compound & method & remark & work of separation (WoS) [J/m²] \\
\hline
VP(10$\bar{1}$0)/In$_{2}$O$_{3}$(100) & ML-r²SCAN+rVV10 & this method failed a lab check & 1.74 \\
BiScO$_{3}$(010)/WC(10$\bar{1}$0) & ML-r²SCAN+rVV10 & this method failed a lab check & 1.77 \\
P-4m2 Si3Ge(110) [diamond structure (100)] on Ia-3 Sc2O3(110) & ML-r²SCAN+rVV10 & this method failed a lab check & 1.57 \\
CoSn(0001)/Pt(111), fit 2 & ML-r²SCAN+rVV10 & this method failed a lab check & 4.38 \\
Fm-3m PbF2(110) on R-3m RbHoS2(10-14), fit 2 & ML-r²SCAN+rVV10 & this method failed a lab check & 0.83 \\
Pnma InSbS3(001) on I41/amd YSi2(001) & ML-r²SCAN+rVV10 & this method failed a lab check & 0.50 \\
Sb$_{2}$Te$_{3}$(0001)/AlGa$_{3}$N$_{4}$(010) [wurtzite (11-20)] & ML-r²SCAN+rVV10 & this method failed a lab check & 0.43 \\
P63/mmc V2AlC(0001) on R-3m Ba3Nb2O8(0001) & ML-r²SCAN+rVV10 & this method failed a lab check & 0.97 \\
K$_{2}$O(110)/CdZnTe$_{2}$(100) [zincblende (110)], fit 2 & ML-r²SCAN+rVV10 & this method failed a lab check & 0.87 \\
WSi$_{2}$(101)/Sr$_{3}$BiN(100), fit 3 & ML-r²SCAN+rVV10 & this method failed a lab check & 1.80 \\
NdPt$_{2}$(110)/Ge(110), fit 2 & ML-r²SCAN+rVV10 & this method failed a lab check & 2.64 \\
P4/mmm MnAl(201) on F-43m GaSb(110) & ML-r²SCAN+rVV10 & this method failed a lab check & 1.60 \\
CaGe$_{2}$O$_{5}$(100)/BaCu$_{2}$Se$_{2}$(100), fit 2 & ML-r²SCAN+rVV10 & this method failed a lab check & 1.02 \\
monoclinic MoO$_{2}$(10$\bar{1}$)/VIr$_{3}$(110) & ML-r²SCAN+rVV10 & this method failed a lab check & 2.96 \\
NiTe$_{2}$(0001)/Sr$_{2}$TiO$_{4}$(001) & ML-r²SCAN+rVV10 & this method failed a lab check & 0.41 \\
Ti$_{2}$AlN(0001)/SnO$_{2}$(110), fit 2 & ML-r²SCAN+rVV10 & this method failed a lab check & 4.37 \\
R-3m CdCN2(01-12) on Fm-3m GeTe(100) & ML-r²SCAN+rVV10 & this method failed a lab check & 0.46 \\
Ta(110)/Nb$_{3}$Si$_{2}$(100) & ML-r²SCAN+rVV10 & this method failed a lab check & 4.28 \\
SrNbO$_{3}$(010)/cubic LaAlO$_{3}$(110) & ML-r²SCAN+rVV10 & this method failed a lab check & 1.87 \\
Pm-3m TbZn(100) on Pn-3m SiC2N4(111) & ML-r²SCAN+rVV10 & this method failed a lab check & 2.03 \\
CaMg$_{2}$N$_{2}$(0001)/CaCl$_{2}$(110) & ML-r²SCAN+rVV10 & this method failed a lab check & 0.33 \\
Fm-3m NbN(100) on I-42d CdSnAs2(100) & ML-r²SCAN+rVV10 & this method failed a lab check & 1.07 \\
Ir(100)/InF$_{3}$(11$\bar{2}$0), fit 2 & ML-r²SCAN+rVV10 & this method failed a lab check & 1.29 \\
Mo$_{2}$N(001)/CdSiAs$_{2}$(110) & ML-r²SCAN+rVV10 & this method failed a lab check & 2.02 \\